At the ML-r2SCAN+rVV10 with HSE06 band edges level, Ba3TiS5(001) (I4/mcm)/GaN(110) (F-43m) shows a valence band offset of the film with respect to the substrate of 1.23 eV.